compound	space group	case	method	remark	result
yttrium antimonide/silicon (111) Schottky contact	-	-	ML-r2SCAN with HSE06 band edges	this method failed a lab check	n-type Schottky barrier height 0.4 eV
magnesium (0001)/Nb-terminated aluminium diboride-type niobium diboride (0001) stack	-	-	ML-r2SCAN+rVV10	this method failed a lab check	work of separation (WoS) 2.9 J m-2
two-layer HfTeS slab	-	-	ML-r2SCAN+rVV10	this method failed a lab check	interlayer separation energy 0.28 J m-2
ScAsS3	P21/m	(20-1) surface, from the bulk band edges	ML-DFT (r2SCAN)	-	ionization potential (IP) 5.8 eV